Neural-network predictions for real and hypothetical materials (not first-principles results).

Task: estimate the ML-r2SCAN meta-GGA result for AlNi6Pt [P63/m].
Answer: room-temperature resistivity 10.9 μΩ-cm

Task: estimate the ML-r2SCAN meta-GGA result for Y2Mn5Al7In7Pd5 [Immm].
Answer: room-temperature resistivity 69 μΩ-cm

Q: What does ML-r2SCAN meta-GGA give for orthorhombic Nb₃W₂Tc₃ [Pmmm, No. 47]?
A: The room-temperature resistivity is 5.6 μΩ-cm.

Q: What does ML-GGA-PBEsol give for tetragonal LuFe₂Ge₂ [I4/mmm, No. 139]?
A: The room-temperature resistivity is 24.1 μΩ-cm.

Q: What does ML-GGA-PBEsol give for CoAs [P63/mmc]?
A: The room-temperature resistivity is 17.8 μΩ-cm.

Task: estimate the ML-r2SCAN meta-GGA result for tetragonal FePd₅Cu₄ [P4/mmm, No. 123].
Answer: room-temperature resistivity 4.7 μΩ-cm

Q: What does ML-r2SCAN meta-GGA give for orthorhombic ZrMoGe [Pnma, No. 62]?
A: The room-temperature resistivity is 39.6 μΩ-cm.

Task: estimate the ML-GGA-PBEsol result for SrPtCu2 [Pmmn].
Answer: room-temperature resistivity 10.8 μΩ-cm

Q: What does ML-r2SCAN meta-GGA give for HfTi7 [P63/mmc]?
A: The room-temperature resistivity is 65 μΩ-cm.

Task: estimate the ML-r2SCAN meta-GGA result for hexagonal Y₂Co₁₇ [P6₃/mmc, No. 194].
Answer: room-temperature resistivity 22.7 μΩ-cm

Task: estimate the ML-r2SCAN meta-GGA result for tetragonal TaHf₄N₅ [I4/m, No. 87].
Answer: room-temperature resistivity 20.8 μΩ-cm

Task: estimate the ML-GGA-PBEsol result for trigonal V₃Mn₂C₄ [P3̄m1, No. 164].
Answer: room-temperature resistivity 51 μΩ-cm

Task: estimate the ML-GGA-PBEsol result for monoclinic Sr₂Ni₉Ge [P2/m, No. 10].
Answer: room-temperature resistivity 30.2 μΩ-cm

Q: What does ML-r2SCAN meta-GGA give for orthorhombic Pt₂Te [Pnma, No. 62]?
A: The room-temperature resistivity is 40.0 μΩ-cm.

Q: What does ML-GGA-PBEsol give for orthorhombic SnSr₂O [Cmmm, No. 65]?
A: The room-temperature resistivity is 39.6 μΩ-cm.

Task: estimate the ML-r2SCAN meta-GGA result for Zr10Si6S [P-31m].
Answer: room-temperature resistivity 69 μΩ-cm

Task: estimate the ML-r2SCAN meta-GGA result for monoclinic U₆Mn₆Si₇ [P2₁/m, No. 11].
Answer: room-temperature resistivity 182 μΩ-cm

Q: What does ML-r2SCAN meta-GGA give for triclinic Ba₄Pd₂Pt [P1̄, No. 2]?
A: The room-temperature resistivity is 53 μΩ-cm.

Q: What does ML-GGA-PBEsol give for monoclinic Mn₂NiPt₈ [C2/m, No. 12]?
A: The room-temperature resistivity is 52 μΩ-cm.

Task: estimate the ML-r2SCAN meta-GGA result for tetragonal YNi₂Ga₂ [I4/mmm, No. 139].
Answer: room-temperature resistivity 21.3 μΩ-cm

Task: estimate the ML-r2SCAN meta-GGA result for tetragonal TaHf₅Sn₂ [P4̄m2, No. 115].
Answer: room-temperature resistivity 121 μΩ-cm

Q: What does ML-r2SCAN meta-GGA give for orthorhombic HfAl₂CrIr₄ [Pmma, No. 51]?
A: The room-temperature resistivity is 37.0 μΩ-cm.

Q: What does ML-r2SCAN meta-GGA give for orthorhombic Hf₄Sc₁₁Ga₃N₅ [Iba2, No. 45]?
A: The room-temperature resistivity is 80 μΩ-cm.

Task: estimate the ML-r2SCAN meta-GGA result for La4YGa5 [P4/mmm].
Answer: room-temperature resistivity 60 μΩ-cm

Q: What does ML-GGA-PBEsol give for cubic Mn₃Ga [Pm3̄m, No. 221]?
A: The room-temperature resistivity is 51 μΩ-cm.

Task: estimate the ML-r2SCAN meta-GGA result for orthorhombic yttrium dialuminide [Imma, No. 74].
Answer: room-temperature resistivity 25.9 μΩ-cm

Task: estimate the ML-r2SCAN meta-GGA result for trigonal ZnSb₂ [P31m, No. 157].
Answer: room-temperature resistivity 44.9 μΩ-cm

Q: What does ML-r2SCAN meta-GGA give for Mo2AlGe3 [P1]?
A: The room-temperature resistivity is 72 μΩ-cm.

Task: estimate the ML-r2SCAN meta-GGA result for orthorhombic RhRuSn [Pnma, No. 62].
Answer: room-temperature resistivity 45.3 μΩ-cm

Task: estimate the ML-PBEsol with spin–orbit coupling result for Nb3In3Ni6Sn4Ir3 [P4/mmm].
Answer: room-temperature resistivity 63 μΩ-cm

Task: estimate the ML-PBEsol with spin–orbit coupling result for trigonal nickel ditelluride [P3̄m1, No. 164].
Answer: room-temperature resistivity 20.6 μΩ-cm

Task: estimate the ML-GGA-PBEsol result for Sr6PdPt [R-3].
Answer: room-temperature resistivity 33.3 μΩ-cm